# Predictions of a model fitted to DFT for known or invented materials

ML-r²SCAN and r²SCAN+rVV10 predicts that Ra4SbAsO (I4mm, no. 107) has an electronic permittivity of 7.80.